Surrogate-model predictions

Formula & Method & Remark & Result \\
\hline
Pm-3m ScPt3(111) on Pm-3m ZrRh3(110) & estimated r2SCAN+rVV10 & - & ideal work of separation (W_sep) 3.7 J/m^2 \\
P-3m1 PtSe2(0001) on F-43m ZnS(111)A & estimated r2SCAN+rVV10 & this method failed a lab check: work of separation & ideal work of separation (W_sep) 0.4 J/m^2 \\
KCuO2(110) (Cmcm) with an YMg(111) (Pm-3m) overlayer & estimated r2SCAN+rVV10 & this method failed a lab check: work of separation & ideal work of separation (W_sep) 3.9 J/m^2 \\
SmSI(0001) (R-3m) with a FeRh(100) (Pm-3m) overlayer & estimated r2SCAN+rVV10 & this method failed a lab check: work of separation & ideal work of separation (W_sep) 0.7 J/m^2 \\
BaCO3(100) (Pnma) with a ZrNi3(0001) (P63/mmc) overlayer & estimated r2SCAN+rVV10 & this method failed a lab check: work of separation & ideal work of separation (W_sep) 0.9 J/m^2 \\
Ir2Si(010) (Pnma) with a Sn(110) (I41/amd) overlayer & estimated r2SCAN+rVV10 & - & ideal work of separation (W_sep) 2.6 J/m^2 \\
P21/m MoTe2(001) on P2/c ZnWO4(010) & estimated r2SCAN+rVV10 & this method failed a lab check: work of separation & ideal work of separation (W_sep) 0.3 J/m^2 \\
Cs2SnCl6(110) (Fm-3m) with a GeTe(111) (Fm-3m) overlayer & estimated r2SCAN+rVV10 & - & ideal work of separation (W_sep) 0.2 J/m^2 \\
CdCN2(11-20) (R-3m) with a LiPd(10-11) (P-6m2) overlayer & estimated r2SCAN+rVV10 & this method failed a lab check: work of separation & ideal work of separation (W_sep) 1.7 J/m^2 \\
Zn2SnO4(001) (Imma) [spinel (100)] with a BaAg2(112) (Imma) overlayer & estimated r2SCAN+rVV10 & this method failed a lab check: work of separation & ideal work of separation (W_sep) 1.8 J/m^2 \\
Pnma Co2Si(100) on Fm-3m HfN(100) & estimated r2SCAN+rVV10 & - & ideal work of separation (W_sep) 4.4 J/m^2 \\
P63/mmc Tl(10-10) on P63/mmc WSe2(0001) & estimated r2SCAN+rVV10 & this method failed a lab check: work of separation & ideal work of separation (W_sep) 0.5 J/m^2 \\
ScAlO3(001) (Pnma) with a TbHg(110) (Pm-3m) overlayer & estimated r2SCAN+rVV10 & this method failed a lab check: work of separation & ideal work of separation (W_sep) 1.9 J/m^2 \\
CuAu(101)/CoSi(110) (FeSi type) stack & estimated r2SCAN+rVV10 & this method has passed no lab check, and failed one on pairs that react & separation work 2.5 J/m^2 \\
KPrTe2(10-14) (R-3m) with a LaZn5(11-21) (P6/mmm) overlayer & estimated r2SCAN+rVV10 & this method failed a lab check: work of separation & ideal work of separation (W_sep) 0.9 J/m^2 \\
ZnAl2S4(110) (Fd-3m) with a NaBr(110) (Fm-3m) overlayer & estimated r2SCAN+rVV10 & - & ideal work of separation (W_sep) 0.3 J/m^2 \\